{"formula": "W2Rh9Mg", "sg": "No. 123", "xc": "ML-r²SCAN", "cohesive energy including spin-orbit coupling [eV/atom]": 5.6}
{"formula": "Nb3ZnGaSi10Pt3", "sg": "No. 31", "xc": "ML-r²SCAN", "cohesive energy including spin-orbit coupling [eV/atom]": 5.2}